# Neural-network predictions (not simulated directly)

[ML-r2SCAN+rVV10] amorphous Sb0.12Te0.41S0.47 (remark: a learned potential made the glass): Young's modulus of elasticity = 18 GPa
[ML-r2SCAN+rVV10] amorphous Hf89Te11 oxide (remark: a learned potential made the glass): Young's modulus of elasticity = 133 GPa
[ML-r2SCAN+rVV10] amorphous Si0.45C0.23O0.05H0.27 (2.338 g/cc) (remark: a learned potential made the glass): Young's modulus of elasticity = 129 GPa
[ML-r2SCAN+rVV10] amorphous Bi0.46Ge0.42Zn0.12O1.65 (remark: a learned potential made the glass): Young's modulus of elasticity = 55 GPa
[ML-r2SCAN+rVV10] amorphous Zn49Si28In15Se8 oxide (remark: a learned potential made the glass): Young's modulus of elasticity = 81 GPa
[ML-r2SCAN+rVV10] amorphous Zr0.88Al0.12O1.94 (remark: a learned potential made the glass): Young's modulus of elasticity = 142 GPa
[ML-r2SCAN+rVV10] amorphous Si0.44In0.37Ti0.19O1.815 (remark: a learned potential made the glass): Young's modulus of elasticity = 86 GPa
[ML-r2SCAN+rVV10] amorphous In84Sb16 oxide (remark: a learned potential made the glass): Young's modulus of elasticity = 108 GPa
[ML-r²SCAN] amorphous Co49As43B8 (remark: a learned potential made the glass; the modulus is about 15% above a fully relaxed glass's): Young's modulus of elasticity = 96 GPa
[ML-r2SCAN+rVV10] amorphous Ge58P42 (remark: a learned potential made the glass): Young's modulus of elasticity = 72 GPa
[ML-r2SCAN+rVV10] amorphous W26In12Te46Se16 (remark: a learned potential made the glass): Young's modulus of elasticity = 34 GPa
[ML-r2SCAN+rVV10] amorphous Si0.66Ge0.17B0.12Li0.05O1.865 (remark: a learned potential made the glass): Young's modulus of elasticity = 56 GPa
[ML-r2SCAN+rVV10] amorphous Ge0.11As0.19Sb0.05Te0.65 (remark: a learned potential made the glass): Young's modulus of elasticity = 20 GPa
[ML-r2SCAN+rVV10] amorphous Zr0.59Bi0.41O1.795 (remark: a learned potential made the glass): Young's modulus of elasticity = 87 GPa
[ML-r²SCAN] Fe0.62Nb0.18B0.2 glass (remark: a learned potential made the glass; the modulus is about 15% above a fully relaxed glass's): Young's modulus of elasticity = 168 GPa
[ML-r2SCAN+rVV10] amorphous Al39Ge37Sn24 oxide (remark: a learned potential made the glass): Young's modulus of elasticity = 113 GPa